MgAu2Hf4O16 in #43 was studied in ML-DFT-r2SCAN, where its largest shear thickness coupling k2 equals 2.1 %.

MoAl3O7 in #19 was studied in ML-r2SCAN+U and HSE06, where its largest shear thickness coupling k2 equals 0.3 %.

Within ML-DFT-r2SCAN, Al6Mg4O12Se in #217 is found to have a largest shear thickness coupling k2 of 2.5 %.

Within ML-r2SCAN and HSE06, Y3CdCrS7 in P63 is found to have a largest shear thickness coupling k2 of 1.8 %.

Tl3Ta3O12B2 in #189 was studied in ML-DFT-r2SCAN, where its largest shear thickness coupling k2 equals 0.9 %.

Within ML-r2SCAN+rVV10 and r2SCAN, H24C28IBrN2O2 in #5 is found to have a largest shear thickness coupling k2 of 2.0 %.

germanous oxide (GeO) in #31 was studied in ML-r2SCAN+rVV10 and r2SCAN, where its largest shear thickness coupling k2 equals 3.7 %.

AgLuTe2 in #113 was studied in ML-r2SCAN+rVV10 and r2SCAN, where its largest shear thickness coupling k2 equals 2.1 %.

CdMg3Ca2Se2S4 in #31 was studied in ML-DFT-r2SCAN, where its largest shear thickness coupling k2 equals 4.5 %.

Within ML-DFT-r2SCAN, SnZn2Cs2B4O10 in #19 is found to have a largest shear thickness coupling k2 of 1.0 %.

Hf3GeO8 in I-42m was studied in ML-DFT-r2SCAN, where its largest shear thickness coupling k2 equals 45.9 %.

Within ML-r2SCAN+rVV10 and r2SCAN, Hg3AgIn3Se2S4 in #8 is found to have a largest shear thickness coupling k2 of 5.6 %.